Estimated by a model fitted to DFT

Within surrogate HSE06, the O–Li complex (O_C–Li_i) in 4H-SiC (remark: shallow levels aren't counted) is found to have a (0/-1) acceptor level above the valence band of 3.11 eV. The Lu–vacancy complex (Lu_Hf–V_Hf) in baddeleyite-type HfO2 was studied in surrogate HSE06 (remark: shallow levels aren't counted), where its (-3/-5) transition level above the valence band equals 2.39 eV. C on B's site next to Cu on B's site in h-BN in P63/mmc was studied in ML-HSE06 (remark: shallow levels aren't counted), where its (+1/0) donor level above the valence band equals 0.57 eV. Within surrogate HSE06, Zr on Al's site next to interstitial Cu in α-Al2O3 in R-3c (remark: shallow levels aren't counted) is found to have a (+4/+3) transition level above the valence band of 0.38 eV. The In–Cu complex (In_Ga–Cu_i) in hexagonal GaN was studied in ML-estimated HSE06 (remark: shallow levels aren't counted), where its (+2/+1) double donor level above the valence band equals 0.59 eV. Ge on Y's site next to interstitial Co in cubic Y2O3 in Ia-3 was studied in surrogate HSE06 (remark: shallow levels aren't counted), where its (-2/-3) triple acceptor level above the valence band equals 5.27 eV. Ca on Si's site next to interstitial Na in α-quartz SiO2 in P3221 was studied in ML-HSE06 (remark: shallow levels aren't counted), where its (+1/0) donor level above the valence band equals 1.57 eV. Within ML-HSE06, the Na–vacancy complex (Na_Zr–V_O) in m-ZrO2 (remark: shallow levels aren't counted) is found to have a (+1/-1) transition level above the valence band of 1.24 eV. Within ML-HSE06, the Cl–Li complex (Cl_O–Li_Ti) in anatase TiO2 in I4_1/amd (remark: shallow levels aren't counted) is found to have a (0/-2) transition level above the valence band of 1.68 eV. La on In's site next to Zn on Ga's site in InGaZnO4 in P2/m (an ordered alloy) was studied in ML-predicted HSE06 (remark: shallow levels aren't counted), where its (0/-1) acceptor level above the valence band equals 0.69 eV. Within ML-estimated HSE06, the F–Fe complex (F_O–Fe_Hf) in ordered Hf0.5Zr0.5O2 in Pc (ordered alloy structure) (remark: shallow levels aren't counted) is found to have a (-1/-3) transition level above the valence band of 5.22 eV. Within estimated HSE06, the Fe–W complex (Fe_Ga–W_Ga) in monoclinic Ga2O3 (remark: shallow levels aren't counted) is found to have a (+3/+2) triple donor level above the valence band of 1.67 eV. Within ML-estimated HSE06, the C–F complex (C_Ti–F_i) in tetragonal SrTiO3 (remark: shallow levels aren't counted) is found to have a (+1/0) donor level above the valence band of 0.59 eV. Within estimated HSE06, the Au–Hf complex (Au_Si–Hf_Si) in Si-I (remark: shallow levels aren't counted) is found to have a (0/-1) acceptor level above the valence band of 0.61 eV. Within ML-estimated HSE06, the C–La complex (C_N–La_Al) in wurtzite AlN (remark: shallow levels aren't counted) is found to have a (0/-1) acceptor level above the valence band of 2.56 eV. The Te–Zr complex (Te_N–Zr_Si) in β-Si3N4 was studied in ML-predicted HSE06 (remark: shallow levels aren't counted), where its (+2/+1) double donor level above the valence band equals 0.7 eV. Within surrogate HSE06, the vacancy–N complex (V_Ga–N_i) in CuAu-I ordered In0.5Ga0.5As (ordered alloy structure) (remark: shallow levels aren't counted) is found to have a (-1/-2) double acceptor level above the valence band of 0.54 eV. Within ML-HSE06, the Ga–Cl complex (Ga_Hf–Cl_i) in hafnon (HfSiO4) (remark: shallow levels aren't counted) is found to have a (+2/+1) double donor level above the valence band of 0.31 eV. Within estimated HSE06, the C–Ti complex (C_O–Ti_Zn) in B4 ZnO (remark: shallow levels aren't counted) is found to have a (+4/+2) transition level above the valence band of 0 eV. The Li–Mg complex (Li_Al–Mg_Al) in rhombohedral LaAlO3 was studied in ML-predicted HSE06 (remark: shallow levels aren't counted), where its (+1/0) donor level above the valence band equals 0.42 eV. The N–Si complex (N_C–Si_C) in C in Fd-3m was studied in ML-HSE06 (remark: shallow levels aren't counted), where its (0/-1) acceptor level above the valence band equals 4.3 eV. Within ML-predicted HSE06, the F–In complex (F_i–In_i) in zincblende InP (remark: shallow levels aren't counted) is found to have a (+2/0) transition level above the valence band of 0.91 eV. Within ML-HSE06, the Se–Si complex (Se_As–Si_Ga) in zincblende GaAs (remark: shallow levels aren't counted) is found to have a (+2/0) transition level above the valence band of 1.11 eV. The Ga–vacancy complex (Ga_Si–V_Si) in zircon (ZrSiO4) was studied in estimated HSE06 (remark: shallow levels aren't counted), where its (-2/-5) transition level above the valence band equals 3.27 eV.